Estimates, from a fitted model

# ML-estimated dielectric constant; ML-estimated volume per atom [Å³]; ML-estimated coefficient of thermal conductivity [W/(m K)]
ScI₃ (Pm3̄m): 8.0, 38.9, 1.3
PbZr₀.₁Ti₀.₉O₃: 117, 12.99, 2.0
Ca₂ZrSnO₆: 20.4, 12.61, 3.9
SmEu₆Ta₇TiO₂₇: 29.8, 13.45, 2.0
SbF₅: 4.89, 15.06, 2.6
RbSc(TeO₄)₂ (P3̄m1): 9.8, 16.24, 2.9
Sm₀.₉₅Ce₀.₀₅H₃ (P6₃22): 19.7, 10.48, 3.7
Ba₃Sc₂Si₃O₁₂: 11.9, 13.64, 3.0
WTeCu₂O₇: 16.7, 12.84, 1.7
Ba₂HoTaO₆ (I4/m): 32.8, 15.04, 3.0
Ca4PrCo3O10: 15.9, 12.17, 2.5
Sr₂Cu(FO)₂ (I4/mmm): 10.6, 14.16, 4.1
BCsO₄Si: 6.0, 13.83, 3.3
BOF: 3.70, 11.22, 7.7
Na₃VO₄: 6.9, 13.60, 2.6
LaAg(TeO4)2: 12.0, 14.26, 1.9